Estimated by a model fitted to DFT

With ML-predicted r2SCAN+rVV10, we obtain for rhombohedral Bi(0001) on top of L21 Co₂MnAl(111) a work of separation of 1.8 J/m².
With ML-predicted r2SCAN+rVV10, we obtain for hexagonal Ba₄Ta₂O₉(0001) on top of cubic ZrO₂(111) a work of separation of 0.4 J/m².
With ML-predicted r2SCAN+rVV10, we obtain for Im-3m Cr(111) on P-3m1 CaMg2Bi2(10-11) (remark: this method failed a lab check: work of separation) a work of separation of 1.4 J/m².
With ML-predicted r2SCAN+rVV10, we obtain for cubic GaAs(110) on top of cubic BaSnO₃(100) a work of separation of 1 J/m².
With ML-predicted r2SCAN+rVV10, we obtain for the Ni(111)–Al-terminated LiAlO₂(101) interface (remark: this method failed a lab check: a work of adhesion's change between two substrates) a work of separation of 1.6 J/m².
With ML-predicted r2SCAN+rVV10, we obtain for cubic Fe₄N(111) on top of antifluorite Rh₂P(111) a work of separation of 3.7 J/m².
Calculations on tetragonal SnO₂(101) on top of orthorhombic PdF₄(110) with ML-predicted r2SCAN+rVV10 yield a work of separation of 1.1 J/m².
Calculations on Cmcm HfGe2(001) on P-6m2 TaN(10-10) with ML-predicted r2SCAN+rVV10 yield a work of separation of 1.7 J/m².
Calculations on fcc Pd(100) on top of tetragonal Cu₂CdSiTe₄(103) with ML-predicted r2SCAN+rVV10 (remark: this method failed a lab check: work of separation) yield a work of separation of 2.6 J/m².
With ML-predicted r2SCAN+rVV10, we obtain for cubic Rb₂Te(111) on top of rhombohedral Ba₂BiSbO₆(101̄1) a work of separation of 0.8 J/m².
Calculations on fcc Cu(111) on top of cubic Laves phase PrPt₂(100) with ML-predicted r2SCAN+rVV10 yield a work of separation of 2.9 J/m².
Calculations on body-centered tetragonal In(001) on top of monoclinic CoGe(110) with ML-predicted r2SCAN+rVV10 yield a work of separation of 2.4 J/m².
With ML-predicted r2SCAN+rVV10, we obtain for rhombohedral Bi₄Se₃(0001) on top of L12 VIr₃(100) a work of separation of 2.6 J/m².
Calculations on cubic LaRh₂(111) on top of hexagonal CaIn₂P₂(0001) with ML-predicted r2SCAN+rVV10 (remark: this method failed a lab check: work of separation) yield a work of separation of 2.2 J/m².
Calculations on pyrochlore Bi₂Ru₂O₇(111) on top of hexagonal MoTe₂(0001) with ML-predicted r2SCAN+rVV10 (remark: this method failed a lab check: work of separation) yield a work of separation of 0.6 J/m².
With ML-predicted r2SCAN+rVV10, we obtain for TaN(101̄1) (P6̄2m) on top of tetragonal NbAs(001) a work of separation of 3.9 J/m².
With ML-predicted r2SCAN+rVV10, we obtain for Fm-3m YSe(100) on Fm-3m Rb2O(100) (remark: this method failed a lab check: work of separation) a work of separation of 0.2 J/m².
Calculations on Ta(110) on RuSi(110) (caesium chloride structure) with ML-predicted r2SCAN+rVV10 (remark: this method has passed no lab check, and failed one on pairs that react) yield a work of separation of 4.6 J/m².
Calculations on Pnma PtGe(011) on P42/mnm TaO2(110) with ML-predicted r2SCAN+rVV10 yield a work of separation of 1.1 J/m².
Calculations on zinc-blende ZnTe(111)B on top of trigonal BaMg₂P₂(0001) with ML-predicted r2SCAN+rVV10 yield a work of separation of 0.9 J/m².
Calculations on Fm-3m Ba2MgWO6(100) on Pm-3m CsPbCl3(100) with ML-predicted r2SCAN+rVV10 yield a work of separation of 1.1 J/m².
With ML-predicted r2SCAN+rVV10, we obtain for cubic CoSi₂(110) on top of rhombohedral LaAlO₃(112̄0) (remark: this method failed a lab check: work of separation) a work of separation of 1.8 J/m².
Calculations on hexagonal TaB₂(101̄2) on top of cubic TiRu(100) with ML-predicted r2SCAN+rVV10 yield a work of separation of 5.4 J/m².
With ML-predicted r2SCAN+rVV10, we obtain for hexagonal CuScO₂(112̄0) on top of cubic Si(110) a work of separation of 1.9 J/m².